{"formula": "Sc₅VHf₆", "sg": "Cmmm, orthorhombic", "xc": "ML-r2SCAN", "interband part of Im ε(ω) at a photon energy of 5 eV": 6.7}
{"formula": "Ta₂VPt₉", "sg": "P4/mmm, tetragonal", "xc": "ML-r2SCAN", "product of bulk resistivity and mean free path (ρ0λ) along the optimal axis [×10⁻¹⁶ Ω m²]": 34}
{"formula": "YMnNi₁₄", "sg": "P4/mmm, tetragonal", "xc": "ML-r2SCAN", "maximum plasma frequency [eV]": 4.0}
{"formula": "Nb3V12Ni6B4", "sg": "P2/m", "xc": "ML-r2SCAN", "spin polarisation at the Fermi level [%]": -2}
{"formula": "ZnCoRhGa", "sg": "F-43m", "xc": "ML-r2SCAN", "d ln M/d ln V": 2.5}
{"formula": "Ti₂Ir₅P", "sg": "Pbam, orthorhombic", "xc": "ML-r2SCAN", "width of the hyperbolic region [eV]": 0.00}
{"formula": "Sr₂SnGeSe₅", "sg": "Cmc2₁, orthorhombic", "xc": "ML-r2SCAN+rVV10", "density of states at the Fermi energy including spin-orbit interaction [per eV per atom]": 0.19}
{"formula": "ZrNbMo₂", "sg": "P4/mmm, tetragonal", "xc": "ML-r2SCAN", "bulk modulus (K) [GPa]": 186}
{"formula": "MgCdGe₂P₄", "sg": "I-4, tetragonal", "case": "Ga incorporated on the Ge sublattice", "xc": "ML-r2SCAN, against HSE06's band edges", "deepest defect level measured from the nearest band edge [eV]": 0.21}
{"formula": "Zn₃B₄Cr₂O₁₂", "sg": "C2/m, monoclinic", "xc": "ML-r2SCAN+U shifted to the HSE06 gap", "estimated optical absorption onset relative to Eg [eV]": 0.24}
{"formula": "Sr₂PdF₆", "sg": "P6₃mc, hexagonal", "xc": "ML-r2SCAN", "vibrational free energy at 200 K [meV per atom]": 25}
{"formula": "PbGa2S4", "sg": "Fddd", "xc": "ML-r2SCAN with spin–orbit coupling", "r2SCAN+SOC band gap [eV]": 2.3}
{"formula": "Cd₂SnGeAs₄", "sg": "I-4, tetragonal", "xc": "ML-r2SCAN+rVV10", "bulk modulus (K) [GPa]": 62}
{"formula": "Mo2GaAlTe2S2", "sg": "C2", "xc": "ML-r2SCAN", "maximum longitudinal piezoelectric strain coefficient [pC/N]": 4}
{"formula": "potassium neodymium tungstate", "sg": "C2/m, monoclinic", "xc": "ML-r2SCAN shifted to the HSE06 gap", "remark": "4f levels left out", "estimated optical absorption onset relative to Eg [eV]": 0.15}
{"formula": "Na₃BP₂", "sg": "P2₁/c, monoclinic", "xc": "ML-r2SCAN", "single-crystal elastic constant C13 [GPa]": 18}